Properties predicted by machine learning for possibly hypothetical materials (not simulated directly)

Crystal & Space group & System & Functional & Remark & Ionisation energy [eV] \\
\hline
monoclinic Al1 Cr1 Se3(001) surface & C2/m, no. 12 & - & ML-r2SCAN+D4 & - & 5.68 \\
orthorhombic niobia(010) surface & Pmmn, no. 59 & - & ML-r2SCAN+rVV10 & - & 7.67 \\
cubic Ag3 Ba2 Cl7(100) surface & I-43m, no. 217 & - & ML-r2SCAN+rVV10 & - & 5.95 \\
triclinic Cl6 Fe1 Ga2 Hg3 S2(10-1) surface & P-1, no. 2 & - & ML-r2SCAN meta-GGA & - & 5.20 \\
rhombohedral Be2 N2 Zn1(0001) surface & R3m, no. 160 & - & ML-r2SCAN meta-GGA & - & 4.02 \\
orthorhombic cadmium(II) chloride(100) surface & Pna2$_1$, no. 33 & - & ML-r2SCAN meta-GGA & - & 7.74 \\
orthorhombic Ba2 Br2 O1(010) surface & Ibam, no. 72 & - & ML-r2SCAN meta-GGA & - & 5.18 \\
monoclinic Bi2 O11 Zr4(110) surface & C2/c, no. 15 & - & ML-r2SCAN meta-GGA & - & 6.17 \\
orthorhombic Hg2 Ni2 O6 Te1(100) surface & P2$_1$2$_1$2$_1$, no. 19 & - & ML-r2SCAN meta-GGA & - & 5.72 \\
orthorhombic ordered Mg$_{0.2}$Zn$_{0.8}$S(011) surface & Cmc2$_1$, no. 36 & - & ML-r2SCAN+D4 & - & 6.51 \\
orthorhombic Ag2 I2 Mg1 Se1(310) surface & Cmc2$_1$, no. 36 & - & ML-r2SCAN+rVV10 & - & 5.98 \\
RbHoTi2O6 & Pmc21 & (100) surface & ML-r2SCAN+rVV10 & 4f levels left out & 3.91 \\
tetragonal Er1 Ho1 O3(112) surface & P4/nmm, no. 129 & - & ML-r2SCAN meta-GGA & 4f levels left out & 5.63 \\
tetragonal Ag1 In3 N2 Te2(001) surface & P-4m2, no. 115 & - & ML-r2SCAN+rVV10 & - & 5.15 \\
trigonal beryllium telluride(01-13) surface & P-3m1, no. 164 & - & ML-r2SCAN+rVV10 & - & 5.46 \\
monoclinic Mg1 O6 Sm2 Sn1(10-2) surface & P2$_1$/c, no. 14 & - & ML-r2SCAN meta-GGA & 4f levels left out & 5.62 \\